Crystal; Symmetry; Theory; Minimum Drude plasma frequency over polarization directions [eV]
Zr3Rh2CuPt3; P-62m; ML-r2SCAN; 3.00
Er₂Al₁₂S₇; P6̄; ML-r2SCAN; 1.38
Rh₂ZnGe₂; P3̄m1; ML-r2SCAN; 4.64
BaCu₈As₄; I4/m; ML-r2SCAN; 2.37
Pt₂HfGa; I4/mmm; ML-r2SCAN; 2.47
MnPt₆Zn₅; Cmmm; ML-r2SCAN; 4.65
Lu2Ta3N4; I4/mmm; ML-r2SCAN; 2.65
TiTa₄Cu; C2/m; ML-r2SCAN; 3.79
Ni₂ZrN₃; P2₁/m; ML-r2SCAN+rVV10; 1.45
Sr₂Ti₆CuIr₃W; Cm; ML-r2SCAN; 1.52
TbNi₂Al₃; P6/mmm; ML-r2SCAN; 4.13
Ti₂Y₃Si₄; P4/mmm; ML-r2SCAN; 1.60
Y₄AsPd₁₃Se₅; P2/m; ML-r2SCAN; 1.58
Sc₅Mn₅In₈Ga₉; I4/mmm; ML-r2SCAN; 1.99
LaPd₃Ag₉; C2/m; ML-r2SCAN; 4.04
Sc₃Ni₂In₄; P6̄; ML-r2SCAN; 1.02
Sr3In2Ge4; C2/m; ML-r2SCAN; 1.10
Lu₁₂Sc₈Ge₅C₁₀; R3̄m; ML-r2SCAN; 0.74
AgGa₁₂Ta₇; R3̄; ML-r2SCAN; 2.55
TaAu₄Zn₅; P4/mmm; ML-r2SCAN; 5.22
La₃Co₂Ge₄; C2/m; ML-r2SCAN; 1.58
Nd2Ni12Po7; P-6; ML-r2SCAN; 1.50
CaLa₆Ga₆RuRh₂; Amm2; ML-r2SCAN; 2.10
Nd₃Zn₉In₂; Immm; ML-r2SCAN; 3.09
SrIn2Sn3; Cmcm; ML-r2SCAN; 3.88
CaMg4Ag2; P42/mnm; ML-r2SCAN; 5.09
La₄YV₃Te₂C₃; Cm; ML-r2SCAN; 1.26
Ca₂Mn₃SiIrPd₇; P4/mmm; ML-r2SCAN; 2.70
La₉Sc₃Al₃₀Zn₂; P3m1; ML-r2SCAN; 2.17
ZrZnCd; P63/mmc; ML-r2SCAN; 3.11
La₂InSb₄; P4̄m2; ML-r2SCAN+rVV10; 1.21
Zr₆Pb₂P; P6̄2m; ML-r2SCAN; 1.48